Estimated by a model fitted to DFT

ML-predicted r²SCAN+rVV10 gives trigonal Er₂O₂Se(0001) grown on cubic BAs(111)B an ideal work of separation of 1.46 J/m². ML-predicted r²SCAN+rVV10 predicts that cubic FeCo(110) grown on orthorhombic Sn₂S₃(001) (remark: this method failed a lab check: work of separation) has an ideal work of separation of 1.7 J/m². ML-predicted r²SCAN+rVV10 predicts that P63/mmc Os(10-10) on I-4 Cu2ZnSnS4(100) (remark: this method failed a lab check: work of separation) has an ideal work of separation of 2.52 J/m². ML-predicted r²SCAN+rVV10 gives cubic InAs(110) grown on rhombohedral NdAlO₃(112̄0) an ideal work of separation of 0.78 J/m².